Machine-learning estimates, not calculations

Compound	Method	Remark	Work of separation [J/m²]
Ru₂Si(010) (Pnma) on a CdP₂(110) (Pna2₁) substrate	surrogate r²SCAN+rVV10	this method failed a lab check: work of separation	2.1
P42/mnm RuO2(100) on Fm-3m AgCl(110)	surrogate r²SCAN+rVV10	this method failed a lab check: work of separation	1
AgAlO₂(101̄0) (P6₃/mmc) on a ZnGeAs₂(101) (I4̄2d) substrate	surrogate r²SCAN+rVV10	-	0.6
BaNbO₃(100) (Pm3̄m) on an Ag₂O(100) (Pn3̄m) substrate	surrogate r²SCAN+rVV10	this method failed a lab check: work of separation	3.3
NiB(110) (Cmcm) on a CoGa(110) (Pm3̄m) substrate	surrogate r²SCAN+rVV10	-	3.7
Pt(111)/MoB₂(011̄2)	surrogate r²SCAN+rVV10	this method has passed no lab check, and failed one on pairs that react	4.1
Pm-3m YMg(110) on P63/mmc Ta2GaC(0001)	surrogate r²SCAN+rVV10	-	3.3
TaSb₂(101̄) (C2/m) on a TiIr₃(111) (Pm3̄m) substrate	surrogate r²SCAN+rVV10	-	2.5
CoAl(110)/ZnO(112̄0)	surrogate r²SCAN+rVV10	this method failed a lab check: a work of adhesion's change between two substrates	1.6
Fm-3m Pb(111) on P-3m1 SrZn2P2(0001)	surrogate r²SCAN+rVV10	this method failed a lab check: work of separation	0.7
Pm-3m LuMg(111) on P63/mmc MoSe2(0001)	surrogate r²SCAN+rVV10	this method failed a lab check: work of separation	1.3
In(101) (I4/mmm) on an YbSi₂(112̄0) (P6/mmm) substrate	surrogate r²SCAN+rVV10	-	1.1
Cu₂GeTe₃(010) (Imm2) on a Ba₂BiSbO₆(112̄0) (R3̄) substrate	surrogate r²SCAN+rVV10	this method failed a lab check: work of separation	0.5
Fm-3m Rh2P(111) on I4/mmm Sr4P2O(110)	surrogate r²SCAN+rVV10	this method failed a lab check: work of separation	1.1
YbIn(110) (Pm3̄m) on a MgI₂(0001) (P3̄m1) substrate	surrogate r²SCAN+rVV10	this method failed a lab check: work of separation	0.3
Pd₂₀Te₇(011̄2) (R3̄) on an ErAs(100) (Fm3̄m) substrate	surrogate r²SCAN+rVV10	-	1.7
Ti₂AlC(0001) (P6₃/mmc) on a LuS(100) (Fm3̄m) substrate	surrogate r²SCAN+rVV10	-	2.4
Fddd TiSi2(001) on P63/mmc SrIn2P2(0001)	surrogate r²SCAN+rVV10	this method failed a lab check: work of separation	1.8
Cs₂Se₃(110) (Cmc2₁) on a LaNbO₄(221̄) (C2/c) substrate	surrogate r²SCAN+rVV10	-	0.6
ThSe(100) (Fm3̄m) on a Pb₂ZrTiO₆(110) (I4mm) [perovskite (100)] substrate	surrogate r²SCAN+rVV10	this method failed a lab check: work of separation	2.3
ZrPtGe(001) (Pnma) on a Co₂MnGa(110) (Fm3̄m) substrate	surrogate r²SCAN+rVV10	-	3.5
MgGeAs₂(110) (I4̄2d) on a CdSiAs₂(110) (I4̄2d) substrate	surrogate r²SCAN+rVV10	-	1.4
R-3m Ti8C5(0001) on Im-3m Fe(111)	surrogate r²SCAN+rVV10	-	4.2
SrMg₂Sb₂(101̄1) (P3̄m1) on a BiF₃(100) (Pnma) substrate	surrogate r²SCAN+rVV10	-	0.8
TiIr₃(100) (Pm3̄m) on a CdUO₄(010) (Cmmm) substrate	surrogate r²SCAN+rVV10	this method failed a lab check: work of separation	2.3
HfSi(110) (Pnma) on a Rb₂S(110) (Fm3̄m) substrate	surrogate r²SCAN+rVV10	this method failed a lab check: work of separation	1.2
Sb₂Te(0001) (P3̄m1) on a CaAgAs(101̄0) (P6̄2m) substrate	surrogate r²SCAN+rVV10	this method failed a lab check: work of separation	0.9
WSe₂(0001) (P6₃/mmc) on a K₂HgO₂(001) (I4/mmm) substrate	surrogate r²SCAN+rVV10	-	0.3
Nb₃Ge(111) (Pm3̄n) on a Ti₅Si₃(0001) (P6₃/mcm) substrate	surrogate r²SCAN+rVV10	-	4.4
TiGa₃(112) (I4/mmm) on a CdGeAs₂(100) (I4̄2d) substrate	surrogate r²SCAN+rVV10	this method failed a lab check: work of separation	1.3
YCrO₃(110) (Pnma) on a RhF₃(011̄2) (R3̄c) substrate	surrogate r²SCAN+rVV10	-	2
Ba(110)/AlF₃(112̄0)	surrogate r²SCAN+rVV10	this method failed a lab check: a work of adhesion's change between two substrates	0.6